Compound, Symmetry, Case, Functional, Remark, Result
Sn₇GeO₁₆, "Immm, no. 71", interstitial hydrogen atom (Hᵢ), "an ML model of the study of a defect (r2SCAN, against HSE06's band edges)", further charges may be stable, "defect's formation energy in mid-gap, under the growth that favours it -0.55 eV"
β-Al₀.₂₅Ga₁.₇₅O₃/β-Ga₂O₃ (substrate: β-AlScO₃(001)), -, -, an ML model of a dielectric-dependent hybrid with spin–orbit coupling, this method failed a lab check, electron barrier from the first layer into the second -0.24 eV
PuSn, "Fm3̄m, no. 225", -, ML-r2SCAN+rVV10, -, plasma frequency 2.45 eV
BaB₃C₂N, "C2, no. 5", lanthanum-for-barium substitution (LaBa), "an ML model of the study of a defect (r2SCAN, against HSE06's band edges, with one trapped carrier's self-interaction removed)", further charges may be stable, "defect's formation energy in mid-gap, under the growth that favours it -0.40 eV"
cubic CuBr(100)/cubic Si(100) interface, -, -, ML-r2SCAN+rVV10, this method failed a lab check, work of separation 1.37 J/m²
amorphous Ca-Hf-P-O (cation ratio Ca:Hf:P = 50:41:9), -, -, ML-r²SCAN, a learned potential made the glass, static dielectric constant 14.2
YZr₂₉Al₇Si₇B₄, "P4mm, no. 99", -, ML-r²SCAN, -, plasma frequency 2.24 eV
InSb, F-43m, C on Sb's site, ML-HSE06, further charges may be stable, transition level above valence band (0/-1) 0.02 eV
AgMg₂BiS₄, "Cm, no. 8", T = 300 K, ML-r²SCAN, -, isotopically pure lattice thermal conductivity 1.25 W/(m K)
Mn₆Pt₁₆As₇, "Fm3̄m, no. 225", (111) face, an ML model of the study of adsorption in HSE06+D4 (starting from r2SCAN's structures), -, adsorption energy of OH by HSE06+D4 -0.25 eV
C₉H₉N₃O₆, "P1̄, no. 2", -, ML-HSE06, -, electronic permittivity 2.77
rhombohedral MgPdF₆(011̄2) contacted by cubic Laves phase LuIr₂(100), -, -, ML-r2SCAN+rVV10 with HSE06 band edges, this method failed a lab check, electron barrier 0.84 eV
ZrPt₃/AlGaN₂(0001̄) interface, -, -, ML-r2SCAN with HSE06 band edges, this method failed a lab check, electron barrier 2.33 eV
LaNi₄Pt₄S₂, "C2/m, no. 12", (310) face, "ML-BEEF-vdW, on RPBE's structures", -, adsorption energy of N by BEEF-vdW 0.02 eV
two-layer WGeSe, -, -, ML-r2SCAN+rVV10, this method failed a lab check, work of separation 0.385 J/m²
trigonal HfS₂(0001) contacted by Fe2P-type Pd₂Si(101̄0), -, -, ML-r2SCAN+rVV10 with HSE06 band edges, this method failed a lab check, electron barrier 0.24 eV